At the ML-r2SCAN level, a neutral O vacancy in Ti2RuO6 (I41/amd) (O-rich) shows an E$_{form}$ of 3.4 eV. At the ML-r2SCAN level, a neutral O vacancy defect (VO) in spinel-type lithium molybdate (O-rich) shows an E$_{form}$ of 5.1 eV. At the ML-r2SCAN level, a neutral Tl vacancy defect (VTl) in TlBiW$_{2}$O$_{8}$ (P2/c) (Tl-rich) shows an E$_{form}$ of 2.7 eV. According to ML-r²SCAN+U, a neutral O vacancy defect (VO) in gadolinium tungstate (Pbcn) (O-rich) has an E$_{form}$ of 5.6 eV. According to ML-r2SCAN, a neutral Sb vacancy defect (VSb) in Ca$_{2}$Pt$_{4}$Si$_{3}$Sb (P$\bar{4}$m2) (Sb-rich) has an E$_{form}$ of 0.7 eV. At the ML-r2SCAN level, a neutral Mn vacancy defect (VMn) in Mn$_{6}$ON (R32) (Mn-rich) shows an E$_{form}$ of 1.0 eV. According to ML-r2SCAN, a neutral N vacancy defect (VN) in Zr$_{2}$GeN (P6$_{3}$/mmc) (N-rich) has an E$_{form}$ of 4.1 eV. At the ML-r²SCAN+rVV10 level, a neutral Te vacancy in Bi2Sc2Te3 (R-3m) (Te-rich) shows an E$_{form}$ of 2.7 eV. According to ML-r2SCAN, a neutral O vacancy in Na3VO4 (I-42m) (O-rich) has an E$_{form}$ of 5.5 eV. At the ML-r2SCAN level, a neutral Lu vacancy defect (VLu) in Lu$_{2}$Ni$_{3}$Rh$_{3}$ (I4mm) (Lu-rich) shows an E$_{form}$ of 4.5 eV. At the ML-r²SCAN+rVV10 level, a neutral S vacancy defect (VS) in CsYCdS$_{3}$ (Cmcm) (S-rich) shows an E$_{form}$ of 2.8 eV. At the ML-r2SCAN level, a neutral Cu vacancy defect (VCu) in Ca$_{2}$CuGa (P2$_{1}$/m) (Cu-rich) shows an E$_{form}$ of 0.6 eV. According to ML-r2SCAN, a neutral O vacancy defect (VO) in Sr$_{4}$Ga$_{2}$HfWO$_{12}$ (P4/m) (O-rich) has an E$_{form}$ of 5.6 eV. At the ML-r2SCAN level, a neutral Ca vacancy defect (VCa) in Ca$_{3}$ZnSi$_{2}$ (Pnma) (Ca-rich) shows an E$_{form}$ of 2.4 eV. At the ML-r2SCAN level, a neutral S vacancy defect (VS) in K$_{2}$CuPaS$_{6}$ (P23) (S-rich) shows an E$_{form}$ of 0.3 eV. According to ML-r²SCAN+rVV10, a neutral Rb vacancy defect (VRb) in Rb$_{4}$CrS$_{4}$ (C2) (Rb-rich) has an E$_{form}$ of 2.6 eV.